Machine-learning estimates for materials that may not exist:

Calculations on a film of TiN(001) on Al-terminated 312 MAX-type Ti3AlC2(0001) with ML-r2SCAN+rVV10 (remark: this method failed a lab check) yield a work of separation of 1.5 J/m².

With ML-r2SCAN+rVV10, we obtain for a film of In(101) on rock salt-type TiN(001) (remark: this method failed a lab check) a work of separation of 1.0 J/m².